Q: What does an ML model of a dielectric-dependent hybrid + spin-orbit coupling give for La0.5Bi0.5ScO3/CaSnO3 on SrTiO3(001) (remark: this method failed a lab check)?
A: The electron barrier from the first layer into the second is -0.30 eV.

Task: estimate the ML-r2SCAN+rVV10 with HSE06 band edges result for the IrTe₂–1L-HfSe₂ interface (remark: this method failed a lab check).
Answer: electron barrier 0.30 eV

Q: What does ML-PBEsol give for Ga₄CdMnTm₄S₁₄ (C2/m)?
A: The bulk modulus is 66 GPa.

Q: What does ML-GW (G0W0 from HSE06) give for AlTl2InTe4 (Pmmn)?
A: The estimated band gap is 1.53 eV.

Task: estimate the ML-r2SCAN+U result for the (010) surface of BaP8S16 (P-1) (from the bulk band edges).
Answer: ionization energy 6.33 eV

Task: estimate the ML-r²SCAN result for Bi₃Ti₁₀Sb₃ (P6̄2m).
Answer: estimated band gap 0.00 eV

Q: What does ML-HSE06 give for non-crystalline 77.3SiO₂–17.8Al₂O₃–4.9Y₂O₃ (mol%) (remark: a learned potential made the glass)?
A: The estimated gap with tail states is 5.85 eV.

Task: estimate the ML-r2SCAN+U result for a (103̄) slab of Co₂ZnBaF₈ (P1̄) (from the bulk band edges).
Answer: ionization energy 6.54 eV